In0.375Ga0.625As/GaAs0.5625Sb0.4375 on GaAs(110)
functional: ML-HSE06 with spin–orbit coupling
remark: this method failed a lab check
valence band offset (first layer relative to the second layer): -0.41 eV

junction between CdS0.5625Se0.4375 and ZnS0.3125Te0.6875 on a (001) InP substrate
functional: ML-HSE06 with spin–orbit coupling
remark: this method failed a lab check
valence band offset (first layer relative to the second layer): -0.90 eV

junction between zinc oxide and In0.0625Al0.3125Ga0.625N on a (0001) GaN substrate
functional: ML-HSE06 with spin–orbit coupling
remark: this method failed a lab check
valence band offset (first layer relative to the second layer): 0.23 eV

junction between aluminum nitride and In0.3125Al0.6875N on a (0001) GaN substrate
functional: ML-HSE06 with spin–orbit coupling
remark: this method failed a lab check
valence band offset (first layer relative to the second layer): -0.52 eV

In0.4375Ga0.5625As/In0.9375Al0.0625As0.125P0.875 on InP(001)
functional: ML-HSE06 with spin–orbit coupling
remark: this method failed a lab check
valence band offset (first layer relative to the second layer): 0.41 eV

junction between Al0.875Ga0.125As0.625Sb0.375 and indium phosphide on a (001) InP substrate
functional: ML-HSE06 with spin–orbit coupling
remark: this method failed a lab check
valence band offset (first layer relative to the second layer): 0.44 eV

junction between In0.9375Ga0.0625P and Si0.75Ge0.25 on a (110) Ge substrate
functional: ML-HSE06 with spin–orbit coupling
remark: this method failed a lab check
valence band offset (first layer relative to the second layer): -0.27 eV

junction between indium arsenide and In0.0625Al0.1875Ga0.75As on a (001) GaAs substrate
functional: ML-HSE06 with spin–orbit coupling
remark: this method failed a lab check
valence band offset (first layer relative to the second layer): 0.42 eV

junction between Al0.125Ga0.875As and Zn0.5625Cd0.4375S on a (001) GaAs substrate
functional: ML-HSE06 with spin–orbit coupling
remark: this method failed a lab check
valence band offset (first layer relative to the second layer): 1.42 eV

junction between In0.125Al0.375Ga0.5As0.625P0.375 and ZnSe0.9375Te0.0625 on a (001) In0.25Al0.75As substrate
functional: ML-HSE06 with spin–orbit coupling
remark: this method failed a lab check
valence band offset (first layer relative to the second layer): 0.49 eV

junction between GaAs0.4375P0.5625 and In0.1875Al0.25Ga0.5625P on a (001) Al0.125Ga0.875P substrate
functional: ML-HSE06 with spin–orbit coupling
remark: this method failed a lab check
valence band offset (first layer relative to the second layer): 0.40 eV

AlAs0.8125Sb0.1875/In0.3125Al0.6875As0.3125P0.6875 on GaAs0.3125P0.6875(001)
functional: ML-HSE06 with spin–orbit coupling
remark: this method failed a lab check
valence band offset (first layer relative to the second layer): 0.54 eV

junction between In0.1875Al0.0625Ga0.75N and Al0.375Ga0.625N on a (10−10) In0.125Al0.875N substrate
functional: ML-HSE06 with spin–orbit coupling
remark: this method failed a lab check
valence band offset (first layer relative to the second layer): 0.51 eV

In0.25Ga0.75Sb/Al0.0625Ga0.9375Sb on In0.375Al0.625As(001)
functional: ML-HSE06 with spin–orbit coupling
remark: this method failed a lab check
valence band offset (first layer relative to the second layer): 0.13 eV

junction between MgS0.4375Se0.3125Te0.25 and GaAs0.6875P0.3125 on a (110) InP substrate
functional: ML-HSE06 with spin–orbit coupling
remark: this method failed a lab check
valence band offset (first layer relative to the second layer): -1.37 eV

junction between Cd0.25Mg0.75Se0.6875Te0.3125 and In0.125Al0.875Sb on a (001) Hg0.25Mg0.75Se substrate
functional: ML-HSE06 with spin–orbit coupling
remark: this method failed a lab check
valence band offset (first layer relative to the second layer): -1.50 eV

junction between In0.8125Ga0.1875As and InAs0.5P0.5 on a (001) Al0.125Ga0.875Sb substrate
functional: ML-HSE06 with spin–orbit coupling
remark: this method failed a lab check
valence band offset (first layer relative to the second layer): 0.17 eV

junction between GaAs0.25Sb0.75 and In0.8125Al0.1875As on a (001) InP substrate
functional: ML-HSE06 with spin–orbit coupling
remark: this method failed a lab check
valence band offset (first layer relative to the second layer): 0.65 eV

junction between Al0.625Ga0.375As0.8125Sb0.1875 and Al0.75Ga0.25As0.875Sb0.125 on a (001) In0.5625Al0.4375P substrate
functional: ML-HSE06 with spin–orbit coupling
remark: this method failed a lab check
valence band offset (first layer relative to the second layer): 0.16 eV

junction between aluminum antimonide and In0.125Al0.625Ga0.25Sb on a (110) GaAs substrate
functional: ML-HSE06 with spin–orbit coupling
remark: this method failed a lab check
valence band offset (first layer relative to the second layer): -0.23 eV

junction between In0.25Ga0.75As0.75Sb0.25 and In0.125Al0.75Ga0.125As0.625Sb0.375 on a (001) InP substrate
functional: ML-HSE06 with spin–orbit coupling
remark: this method failed a lab check
valence band offset (first layer relative to the second layer): 0.25 eV

junction between Zn0.375Mg0.625S0.9375Te0.0625 and AlAs0.6875P0.3125 on a (001) GaAs substrate
functional: ML-HSE06 with spin–orbit coupling
remark: this method failed a lab check
valence band offset (first layer relative to the second layer): -1.04 eV

In0.75Ga0.25As/In0.625Al0.375As0.9375P0.0625 on In0.375Ga0.625As(110)
functional: ML-HSE06 with spin–orbit coupling
remark: this method failed a lab check
valence band offset (first layer relative to the second layer): 0.27 eV

Si0.75Ge0.25/Si0.5Ge0.5 on Si0.75Ge0.25(001)
functional: ML-HSE06 with spin–orbit coupling
remark: this method failed a lab check
valence band offset (first layer relative to the second layer): -0.25 eV

junction between Al0.125Ga0.875P0.5Sb0.5 and HgS0.6875Te0.3125 on a (110) GaAs substrate
functional: ML-HSE06 with spin–orbit coupling
remark: this method failed a lab check
valence band offset (first layer relative to the second layer): 0.03 eV

junction between Si0.0625Ge0.9375 and Si0.875Ge0.125 on a (001) Si0.25Ge0.75 substrate
functional: ML-HSE06 with spin–orbit coupling
remark: this method failed a lab check
valence band offset (first layer relative to the second layer): 0.53 eV

ZnSe/Al0.4375Ga0.5625As on Cd0.375Mg0.625S(001)
functional: ML-HSE06 with spin–orbit coupling
remark: this method failed a lab check
valence band offset (first layer relative to the second layer): -0.73 eV

InAs0.9375Sb0.0625/In0.875Ga0.125As0.4375P0.5625 on InP(001)
functional: ML-HSE06 with spin–orbit coupling
remark: this method failed a lab check
valence band offset (first layer relative to the second layer): 0.45 eV

junction between In0.6875Ga0.3125P and gallium phosphide on a (001) GaAs substrate
functional: ML-HSE06 with spin–orbit coupling
remark: this method failed a lab check
valence band offset (first layer relative to the second layer): -0.10 eV

junction between In0.375Ga0.625As0.625P0.375 and Al0.25Ga0.75As on a (001) Si0.5Ge0.5 substrate
functional: ML-HSE06 with spin–orbit coupling
remark: this method failed a lab check
valence band offset (first layer relative to the second layer): 0.08 eV

junction between Hg0.1875Cd0.8125Se0.875Te0.125 and InAs0.1875P0.8125 on a (001) In0.28Al0.72As substrate
functional: ML-HSE06 with spin–orbit coupling
remark: this method failed a lab check
valence band offset (first layer relative to the second layer): -0.01 eV

Hg0.6875Zn0.3125Se0.125Te0.875/Hg0.5Cd0.5Se0.0625Te0.9375 on CdSe0.5Te0.5(110)
functional: ML-HSE06 with spin–orbit coupling
remark: this method failed a lab check
valence band offset (first layer relative to the second layer): -0.05 eV